an ML model of a dielectric-dependent hybrid+SOC gives PbTiO3/CaHf0.75Sn0.25O3 on NdScO3(001) (remark: this method failed a lab check) a conduction band offset ΔEc (positive if lower in the first layer) of 2.74 eV.
ML-HSE06 gives Si_{Ga} in GaBaF5 in P212121 (remark: further charges may be stable) a (+/0) level relative to the valence band maximum of 7.01 eV.
ML-HSE06 predicts that Sr3LaN3 in P213 has a predicted energy gap of 1.97 eV.
ML-r²SCAN predicts that Cs2U3H4P6O20 in C2/m has a shear modulus of 20.5 GPa.
ML-r2SCAN+rVV10 with HSE06 band edges predicts that Pnna GeAsSe(001) on R-3m KLaO2(0001) has a valence band offset ΔEv (positive if lower in the substrate) of -1.12 eV.
ML-r²SCAN gives AlMg2NaTe3Se in P1 a K0 of 30.4 GPa.
ML-r²SCAN predicts that the (3-2-12) facet of BiNdB2O6 in R-3 (from the bulk band edges) (remark: 4f levels left out) has an ionisation energy of 6.33 eV.
ML-r²SCAN gives Y in Ru at 550 K a free energy change per solute atom on segregation from the bulk to grain boundaries of -1.13 eV.